Compound, Space group, Method, Modulus of elasticity in shear [GPa]
Lu5GeS4, I4/m, ML-r2SCAN+D4, 63
monoclinic In4CsAs3Se2, C2/c, ML-r2SCAN+rVV10, 18.5
trigonal PtCoFe28VTa, P3m1, ML-r2SCAN meta-GGA, 75
MgZrS3, R-3, ML-r2SCAN+rVV10, 36.6
orthorhombic Sn3Hf2Ca8O24, Pbca, ML-r2SCAN meta-GGA, 66
trigonal V7Si4O16, P3m1, ML-r2SCAN+U, 76
tetragonal Ga3Pd2, P4/mcc, ML-r2SCAN+rVV10, 43.0
rhombohedral BiCe4S3, R-3m, ML-r2SCAN meta-GGA, 38.6